Surrogate-model predictions

At the ML-r2SCAN+rVV10 level, the W(110) (Im-3m)/PdCoO₂(01-12) (R-3m) interface shows a work of separation per unit area of 3.77 J/m2. According to ML-r2SCAN+rVV10, the Pt₃Ge(211) (I4/mcm)/BaAg₅(11-21) (P6/mmm) interface has a work of separation per unit area of 2.42 J/m2. At the ML-r2SCAN+rVV10 level, Ir(001) on NaTaO3(010) (orthorhombic perovskite structure) (remark: this method failed a lab check: a work of adhesion's change between two substrates) shows an interface separation energy of 0.96 J/m2. At the ML-r2SCAN+rVV10 level, the Nd(0001) (P6₃/mmc)/Nb₃Sn(100) (Pm-3n) interface shows a work of separation per unit area of 2.77 J/m2. At the ML-r2SCAN+rVV10 level, the Ti₃Ge(101) (I-4)/GeO₂(10-10) (P3₁21) interface (remark: this method failed a lab check: work of separation) shows a work of separation per unit area of 3.61 J/m2. According to ML-r2SCAN+rVV10, the Th(100) (Fm-3m)/BaTiF₆(10-10) (R-3m) interface (remark: this method failed a lab check: work of separation) has a work of separation per unit area of 0.93 J/m2. According to ML-r2SCAN+rVV10, Pbca ZnAs(100) on Pna21 ZnSiN2(010) has a work of separation per unit area of 1.3 J/m2. At the ML-r2SCAN+rVV10 level, the PtTe(0001) (R-3m)/BeS(111)A (F-43m) interface (remark: this method failed a lab check: work of separation) shows a work of separation per unit area of 0.39 J/m2. At the ML-r2SCAN+rVV10 level, CoAl(110) on ZnAl2O4(001) (spinel structure) (remark: this method failed a lab check: a work of adhesion's change between two substrates) shows an interface separation energy of 1.28 J/m2. According to ML-r2SCAN+rVV10, the Ca(110) (Fm-3m)/Ag(100) (Fm-3m) interface has a work of separation per unit area of 1.63 J/m2. According to ML-r2SCAN+rVV10, the Sr₃GaN₃(0001) (P6₃/m)/GeS(100) (Pnma) interface has a work of separation per unit area of 0.83 J/m2. According to ML-r2SCAN+rVV10, the Mo₃Ga(110) (Pm-3n)/ScPt(110) (Pm-3m) interface has a work of separation per unit area of 3.35 J/m2. According to ML-r2SCAN+rVV10, P-3m1 TiTe2(0001) on Pm-3m LaCd(110) has a work of separation per unit area of 1.49 J/m2. According to ML-r2SCAN+rVV10, the ZrS(001) (P4/nmm)/Ti₆O(0001) (P-31c) interface has a work of separation per unit area of 3.04 J/m2. At the ML-r2SCAN+rVV10 level, the NbSi₂(10-10) (P6₂22)/Pt(110) (Fm-3m) interface shows a work of separation per unit area of 5.61 J/m2. At the ML-r2SCAN+rVV10 level, the ZrTe₃(10-1) (P2₁/m)/K₃Sb(10-10) (P6₃/mmc) interface (remark: this method failed a lab check: work of separation) shows a work of separation per unit area of 0.63 J/m2.